# Surrogate-model predictions for materials that may not exist (not first-principles results)

According to an ML model of a learned potential, glassy SiTiOxNy (Si:Ti = 96:4, O:N = 92:8) has a density of 2.3 g/cm³. At the ML model of a learned potential level, a-Sc8Ge44S48 shows a density of 3.5 g/cm³. At the ML model of a learned potential level, amorphous Mg29Al27Si23Ta21 oxide shows a density of 4.1 g/cm³. According to an ML model of a learned potential, amorphous As20Ge8S72 has a density of 2.6 g/cm³. At the ML model of a learned potential level, amorphous Sb95Ti5 oxide shows a density of 4.4 g/cm³. According to an ML model of a learned potential, a-Si0.66Y0.34O1.4N0.287 has a density of 3.5 g/cm³. According to an ML model of a learned potential, a-Si0.69Al0.31O1.082N0.509 has a density of 2.7 g/cm³. At the ML model of a learned potential level, a-Ge23As19Sb7Te51 shows a density of 5.4 g/cm³. At the ML model of a learned potential level, amorphous Ge43Se21Sb4Te24S8 shows a density of 4.9 g/cm³. At the ML model of a learned potential level, a-Y0.52Si0.39Ta0.09O1.087N0.466 shows a density of 4.8 g/cm³. At the ML model of a learned potential level, a-Ge24Si18Te37Se21 shows a density of 4.4 g/cm³. At the ML model of a learned potential level, amorphous As26Sb26Ge15Se22Te11 shows a density of 5.2 g/cm³. At the ML model of a learned potential level, amorphous 59Sc2O3·26Al2O3·15Ta2O5 shows a density of 4.5 g/cm³. According to an ML model of a learned potential, a-Ga11Si18S71 has a density of 2.0 g/cm³. According to an ML model of a learned potential, amorphous La52Si41Ti7 oxide has a density of 4.7 g/cm³. At the ML model of a learned potential level, a-Te0.78Mg0.12Sc0.1O1.198N0.421 shows a density of 4.6 g/cm³.